{"formula": "HfAuGa2", "sg": "P4/mmm", "xc": "ML-r²SCAN", "longitudinal sound velocity [km/s]": 4.02}
{"formula": "cubic Hf3Nb4Pd15Rh2", "sg": "F-43m, No. 216", "xc": "ML-r²SCAN", "longitudinal sound velocity [km/s]": 5.07}
{"formula": "hexagonal Sr3AuSn3Bi2", "sg": "P-62m, No. 189", "xc": "ML-r²SCAN+rVV10", "longitudinal sound velocity [km/s]": 2.82}
{"formula": "orthorhombic Dy3NIn3", "sg": "Pnma, No. 62", "xc": "ML-r²SCAN", "longitudinal sound velocity [km/s]": 3.86}
{"formula": "HfNI", "sg": "R-3m", "xc": "ML-r²SCAN+rVV10", "longitudinal sound velocity [km/s]": 3.28}
{"formula": "tetragonal ZrSc4Cu", "sg": "P4/mmm, No. 123", "xc": "ML-r²SCAN", "longitudinal sound velocity [km/s]": 5.20}
{"formula": "hexagonal Hf2Nb3Ru", "sg": "P63/mmc, No. 194", "xc": "ML-r²SCAN", "longitudinal sound velocity [km/s]": 4.91}
{"formula": "tetragonal Sc2RhAg", "sg": "P4/mmm, No. 123", "xc": "ML-r²SCAN", "longitudinal sound velocity [km/s]": 4.78}
{"formula": "CsDyMgTe3", "sg": "Cmcm", "xc": "ML-r²SCAN+rVV10", "longitudinal sound velocity [km/s]": 2.74}
{"formula": "Fe4W4C3S", "sg": "Pnma", "xc": "ML-r²SCAN", "longitudinal sound velocity [km/s]": 5.48}
{"formula": "rhombohedral Na2NbSbO6", "sg": "R-3, No. 148", "xc": "ML-r²SCAN", "longitudinal sound velocity [km/s]": 7.14}
{"formula": "orthorhombic Sn3Ge4Si4", "sg": "Immm, No. 71", "xc": "ML-r²SCAN", "longitudinal sound velocity [km/s]": 5.17}
{"formula": "orthorhombic ZnCoPdO4", "sg": "Imma, No. 74", "xc": "ML-r²SCAN+U", "longitudinal sound velocity [km/s]": 6.17}
{"formula": "rhombohedral LiRa3NbO6", "sg": "R-3c, No. 167", "xc": "ML-r²SCAN", "longitudinal sound velocity [km/s]": 4.14}
{"formula": "triclinic Sc7O4(PO4)4", "sg": "P-1, No. 2", "xc": "ML-r²SCAN", "longitudinal sound velocity [km/s]": 7.84}
{"formula": "tetragonal Ca3Ag2Zn", "sg": "P4/mmm, No. 123", "xc": "ML-r²SCAN", "longitudinal sound velocity [km/s]": 3.71}
{"formula": "Mg2Ga5", "sg": "I4/mmm", "xc": "ML-r²SCAN", "longitudinal sound velocity [km/s]": 4.63}
{"formula": "orthorhombic PtAuZn", "sg": "Amm2, No. 38", "xc": "ML-r²SCAN", "longitudinal sound velocity [km/s]": 3.85}
{"formula": "monoclinic Al2In6Se5S9", "sg": "C2, No. 5", "xc": "ML-r²SCAN+rVV10", "longitudinal sound velocity [km/s]": 3.54}
{"formula": "triclinic Mn6Mo2Cl11OF8", "sg": "P-1, No. 2", "xc": "ML-r²SCAN+U", "longitudinal sound velocity [km/s]": 4.02}
{"formula": "tetragonal NiPd6Sn", "sg": "P4/mmm, No. 123", "xc": "ML-r²SCAN", "longitudinal sound velocity [km/s]": 4.56}
{"formula": "tetragonal Ca3LaSi4", "sg": "I41md, No. 109", "xc": "ML-r²SCAN+rVV10", "longitudinal sound velocity [km/s]": 5.95}
{"formula": "orthorhombic Ag2BiSe3", "sg": "Imm2, No. 44", "xc": "ML-r²SCAN+rVV10", "longitudinal sound velocity [km/s]": 2.92}
{"formula": "orthorhombic CaAlCu4As2Rh", "sg": "Cmcm, No. 63", "xc": "ML-r²SCAN", "longitudinal sound velocity [km/s]": 4.86}